Estimates, from a fitted model

For each compound: ML-estimated band gap [eV]; ML-estimated formation enthalpy [eV/at.]; ML-estimated volume per atom [Å³]; ML-estimated compression modulus [GPa]; ML-estimated modulus of rigidity [GPa]
CsDy9(Cd2S9)2 2.4, -1.92, 25.4, 66, 25
Ba2As1.57Bi0.43Se5 [P21] 1.3, -1.16, 29.7, 30.7, 17
Na2In2SnS6 2.6, -0.90, 25.5, 24.0, 11
RbLaZrO4 5.1, -3.39, 16.52, 92, 50
BSb0.75P0.25 1.6, 0.01, 16.02, 126, 100
ZnIn4S7 2.4, -0.76, 22.4, 65, 24
triclinic BiMnV0.95Te0.05O5 [P-1, triclinic] 1.8, -1.99, 14.06, 54, 31
Cu7CrO5I 1.7, -0.86, 13.77, 94, 24
La3Mo(ClO2)3 3.4, -3.08, 16.37, 84, 39
In1.6Cu0.31Se2.69 1.2, -0.60, 27.1, 36.6, 17
Mo0.36B0.64Se2 1.4, -0.34, 23.1, 19.0, 11
NaCa2Nb3O10 3.7, -3.01, 12.85, 115, 61
Fe0.11Ba0.89Sb2Te4 0.41, -0.56, 34.2, 27.6, 15
C11H5Te2 2.3, 0.21, 13.31, 11.7, 6.6
Ga0.7Sb1.3Se0.15 0.71, -0.23, 28.2, 44.7, 26
Lu(InSe2)3 1.4, -0.97, 26.7, 44.8, 19
Cs0.95Tl0.05Pb2Br5 [I4/mcm] 3.6, -1.24, 33.9, 12.9, 7.3
K2GeTeO6 4.1, -1.81, 13.94, 74, 40
monoclinic Nd2MgZrO6 [P21/c, monoclinic] 5.1, -3.66, 12.78, 148, 80
Ba0.5Sr1.5CuO3 1.3, -2.33, 15.12, 108, 59
Cd0.97Al0.03O 2.6, -1.39, 13.05, 145, 45
Rb2AgSnAsSe6 1.5, -0.63, 30.3, 19.4, 10
Lu2O2.8B0.2 5.2, -3.75, 13.60, 162, 74
orthorhombic Ge2Os [Pnnm, orthorhombic] 0.47, -0.11, 15.59, 189, 100